These calculated values have been blurred a little, so none is exact

approximate HSE06 hybrid DFT predicts that a fluorine–zinc defect pair (Fᵢ–Zn_Ga) in GaN (remark: Zn_Ga–F_i can rearrange into a lower defect; F_i can rearrange into a lower defect) has a binding energy of the complex (positive if bound) for Zn_Ga′ + Fᵢ′ ⇌ (Zn_Ga–Fᵢ)′′ of -0.35 eV.
approximate HSE06 hybrid DFT predicts that a vacancy–yttrium defect pair (V_O–Y_Hf) in monoclinic HfO₂ (space group P2₁/c, monoclinic) has a binding energy of the complex (positive if bound) for Y_Hf′ + V_O• ⇌ (Y_Hf–V_O)× of 0.32 eV.
approximate HSE06 hybrid DFT gives a zinc–nitrogen defect pair (Zn_Al–N_O) in alpha-Al₂O₃ (remark: N_O–Zn_Al(+4) may not be converged) a binding energy of the complex (positive if bound) for N_O••• + Zn_Al• ⇌ (N_O–Zn_Al)•••• of 1.54 eV.